Machine-learning estimates, not calculations

| formula | theory | interfacial work of separation [J m⁻²] |
|---|---|---|
| Fd-3m MgRh2O4(110) on P4/nmm LaOF(100) | surrogate r2SCAN+rVV10 | 2.36 |